Estimates, from a fitted model

# ML-estimated bulk modulus [GPa]; ML-estimated total thermal conductivity [W/(cm K)]; ML-estimated shear modulus [GPa]; ML-estimated volume per atom [Å³]; ML-estimated highest phonon frequency [cm-1]
Zn0.9Mg0.1GeP2 = 78, 0.183, 47.9, 20.3, 410
EuPdSi3 = 92, 0.178, 51, 18.23, 370
K0.1Na0.4NiO2 = 93, 0.0499, 37.5, 11.22, 700
AsCa3P2 = 55, 0.0236, 31.6, 24.8, 390
Hf3Co2P2O13 = 129, 0.0320, 63, 11.79, 1100
Au0.96Ni0.04 = 175, 1.76, 29.0, 16.73, 160
C3Co7 = 239, 0.087, 86, 9.25, 690
Co0.2Fe0.8Te0.92 = 38.7, 0.0210, 20.8, 20.9, 260